A fitted model's guesses.

1. (311)-oriented Ga8ZnAu7Sn8 surface in F-43m: ML-RPBE energy of hydrogen adsorption with the revised Perdew–Burke–Ernzerhof (RPBE) functional 0.18 eV
2. Mn2B in P-31m, (11-21) surface: ML-DFT (r2SCAN) O adsorption energy (r2SCAN) -1.51 eV
3. (001)-oriented Ta4Al3Fe surface in Pmmm: ML-BEEF-vdW, on RPBE's structures H adsorption energy (BEEF-vdW) -0.50 eV
4. (107)-oriented Ca2YFe6P6 surface in I4/mmm: ML-RPBE energy of hydrogen adsorption with the revised Perdew–Burke–Ernzerhof (RPBE) functional -0.20 eV
5. (102)-oriented KMo2O5 surface in Pnma: ML-RPBE energy of hydrogen adsorption with the revised Perdew–Burke–Ernzerhof (RPBE) functional -0.11 eV
6. (110)-oriented zinc-blende beryllia surface: ML-DFT (r2SCAN) S adsorption energy (r2SCAN) 0.95 eV
7. (10-12)-oriented Ti6GeSb2 surface in P-62m: ML-RPBE ΔE_ads(CO) at the RPBE level -2.58 eV
8. (0001)-oriented Ti8C4N surface in R-3m: ML-RPBE energy of oxygen adsorption with the revised Perdew–Burke–Ernzerhof (RPBE) functional -3.22 eV